Ba2Mg(AsO4)2 (C2/m), (001) surface, from the bulk band edges; ML-DFT-HSE06; E_vac − E_VBM: 7.20 eV
NbV3O8 (Immm), (107) surface, from the bulk band edges; ML-r2SCAN+U; E_vac − E_VBM: 5.80 eV
Ta2O5 (C2/c), (001) surface, from the bulk band edges; ML-DFT-r2SCAN; E_vac − E_VBM: 8.41 eV
Na3Ca2Bi2SbO9 (P-1), (-121) surface, from the bulk band edges; ML-DFT-r2SCAN; E_vac − E_VBM: 4.84 eV
Ba2CoN2 (I4/mmm), (110) surface, from the bulk band edges; ML-DFT-HSE06; E_vac − E_VBM: 3.63 eV
Sr2InSbSe5 (Cmc2_1), (010) surface, from the bulk band edges; ML-DFT-HSE06; E_vac − E_VBM: 5.80 eV
CuScSnS3 (Pnma), (210) surface, from the bulk band edges; ML-r2SCAN+rVV10; E_vac − E_VBM: 5.07 eV
ScSiTaO6 (P-31c), (0001) surface, from the bulk band edges; ML-DFT-r2SCAN; E_vac − E_VBM: 8.45 eV
ThP2O7 (Pca21), (110) surface, from the bulk band edges; ML-DFT-HSE06; E_vac − E_VBM: 9.21 eV
Cs8PdI6 (I4/mmm), (100) surface, from the bulk band edges; ML-DFT-HSE06; E_vac − E_VBM: 3.10 eV
In2TeO6 (P4_2/mnm), (110) surface, from the bulk band edges; ML-DFT-HSE06; E_vac − E_VBM: 9.04 eV
K2NaInAs2 (Ibam), (101) surface, from the bulk band edges; ML-DFT-HSE06; E_vac − E_VBM: 3.55 eV